compound & space group & method & result \\
\hline
Na$_{3}$Ce$_{2}$VSe$_{6}$ & C2/m & ML-r2SCAN+rVV10 & predicted band gap E$_{g}$ 0.00 eV \\
Zr$_{3}$PdPt$_{2}$InAl$_{2}$ & Amm2 & ML-DFT (r2SCAN) & free-carrier plasma frequency 3.05 eV \\